* Sr₂MgRh₃As₄ (P-4m2, No. 115): ML-r2SCAN reflectance at the local minimum of the reflection spectrum 22.8 %
* ScMoN (P-3m1, No. 164): ML-r2SCAN reflectance at the local minimum of the reflection spectrum 45.8 %
* Ba2InCuPd5Pt8 (Pmmm): ML-r2SCAN reflectance at the local minimum of the reflection spectrum 56.3 %
* ordered Zr₁.₂Ti₀.₈Sc₄C₅ (C2/m, No. 12): ML-r2SCAN reflectance at the local minimum of the reflection spectrum 35.0 %
* K₃Li₂Ge₄Pt₃Au (P4/m, No. 83): ML-r2SCAN reflectance at the local minimum of the reflection spectrum 32.8 %
* SrIn6Bi4 (P-6m2): ML-r2SCAN+rVV10 reflectance at the local minimum of the reflection spectrum 63.2 %
* V₅Ta₄Co (P4/mmm, No. 123): ML-r2SCAN reflectance at the local minimum of the reflection spectrum 50.3 %
* VCu₂ (Immm, No. 71): ML-r2SCAN reflectance at the local minimum of the reflection spectrum 52.8 %
* Ca2Pd4ZnGe3 (P-4m2): ML-r2SCAN reflectance at the local minimum of the reflection spectrum 43.1 %
* Au₅Hf (P-1, No. 2): ML-r2SCAN reflectance at the local minimum of the reflection spectrum 43.8 %
* Sc₃Cr₂NiIr₁₂ (Fm-3, No. 202): ML-r2SCAN reflectance at the local minimum of the reflection spectrum 63.0 %
* ZnTaNi₂ (P4/mmm, No. 123): ML-r2SCAN reflectance at the local minimum of the reflection spectrum 39.8 %
* Zr₇Pb₂C₆ (R-3m, No. 166): ML-r2SCAN reflectance at the local minimum of the reflection spectrum 42.4 %
* ScTi2Ru3 (P-3m1): ML-r2SCAN reflectance at the local minimum of the reflection spectrum 52.7 %
* Zr₃Pd₂N (Cmmm, No. 65): ML-r2SCAN reflectance at the local minimum of the reflection spectrum 41.8 %
* NbPtCuZn (F-43m, No. 216): ML-r2SCAN reflectance at the local minimum of the reflection spectrum 46.0 %
* YbPdGe (Pnma, No. 62): ML-r2SCAN reflectance at the local minimum of the reflection spectrum 39.7 %
* Sc₂Sn₃ (P4/mbm, No. 127): ML-r2SCAN reflectance at the local minimum of the reflection spectrum 52.2 %
* TmAu₂ (R3, No. 146): ML-r2SCAN reflectance at the local minimum of the reflection spectrum 42.4 %
* SrLaAuZn (Amm2, No. 38): ML-r2SCAN reflectance at the local minimum of the reflection spectrum 40.2 %
* RhIn₅ (Pmma, No. 51): ML-r2SCAN reflectance at the local minimum of the reflection spectrum 65.1 %
* V4CuSnN2 (P-6m2): ML-r2SCAN reflectance at the local minimum of the reflection spectrum 51.5 %
* MnBe₃ (P6₃/mmc, No. 194): ML-r2SCAN reflectance at the local minimum of the reflection spectrum 43.8 %
* SrPd₄In₂Zn (R-3m, No. 166): ML-r2SCAN reflectance at the local minimum of the reflection spectrum 38.6 %
* YZn₅Ni₂Rh₂ (P-42m, No. 111): ML-r2SCAN reflectance at the local minimum of the reflection spectrum 48.9 %
* BiMgO₄ (Pmmm, No. 47): ML-r2SCAN reflectance at the local minimum of the reflection spectrum 10.1 %
* Zr₆NiPt₅ (Cmmm, No. 65): ML-r2SCAN reflectance at the local minimum of the reflection spectrum 35.4 %
* Pd3ZnB (Cmmm): ML-r2SCAN reflectance at the local minimum of the reflection spectrum 49.1 %
* DyCu₃Ga₂ (P6/mmm, No. 191): ML-r2SCAN reflectance at the local minimum of the reflection spectrum 43.8 %
* Pd₄CuInB (P4mm, No. 99): ML-r2SCAN reflectance at the local minimum of the reflection spectrum 49.7 %
* Y6VS5 (C2/m): ML-r2SCAN reflectance at the local minimum of the reflection spectrum 28.3 %
* Ti₆Ir₂N (P2₁/c, No. 14): ML-r2SCAN reflectance at the local minimum of the reflection spectrum 46.3 %